# Surrogate-model predictions for real and hypothetical materials (not first-principles results)

BaGaAlTe4 (P4/nbm) was studied in ML-r2SCAN+rVV10 (remark: without LO-TO splitting), where its ω_max(Γ) equals 334 cm⁻¹.
A (110)-oriented surface of O8 Se2 V1 Y1 (#39) (from the bulk band edges) was studied in ML-HSE06, where its ionization potential (IP) equals 8.11 eV.
Au1 Li3 O3 (#136) was studied in ML-r2SCAN+U, where its incompressibility equals 79 GPa.
Within ML-r2SCAN, arsenic dissolved at low concentration in Se (#194) is found to have a solution enthalpy referenced to the pure solute element of -0.27 eV.
Within ML-r2SCAN+rVV10, Al2 Ra1 S4 (#66) is found to have a predicted Eg of 4.21 eV.
Within ML-r2SCAN, Au2 In1 Ti1 (#123) is found to have an ωp of 4.59 eV.
Within ML-r2SCAN, ordered Ca₂Zn₀.₄Cd₀.₆N₂ (#82) is found to have a G of 43.6 GPa.
CaSn2S3 (P21/m) was studied in ML-r2SCAN, where its G equals 22.7 GPa.
Within ML-r2SCAN, Ti1 W3 (#71) is found to have an ωp of 5.89 eV.
Ni8AuZn2Ge13 (R-3c) was studied in ML-r2SCAN, where its predicted Eg equals 0.00 eV.
A C_N center in Ga1 N1 O2 Zn2 (#36) was studied in ML-r2SCAN with HSE06 band edges (remark: further charges may be stable), where its transition level ε(0/1-) measured from the VBM equals 1.91 eV.
Within ML-r2SCAN, B4 Sc1 W1 (#55) is found to have a predicted Eg of 0.04 eV.
Within ML-r2SCAN+rVV10 with HSE06 band edges, Mg on Ga's site in AgGaTeSe (Cc) (remark: further charges may be stable) is found to have a transition level ε(0/1-) measured from the VBM of 0.01 eV.
Within ML-r2SCAN+rVV10, monolayer ZrSe₂ in contact with VSe₂ is found to have an unrelaxed separation energy per unit area of 0.27 J/m².
Within ML-r2SCAN, Ni2 Ru1 V1 (#12) is found to have a G of 109 GPa.
A Ge_B center in B1 O3 Sc1 (#167) was studied in ML-HSE06 (remark: further charges may be stable), where its transition level ε(1+/0) measured from the VBM equals 4.45 eV.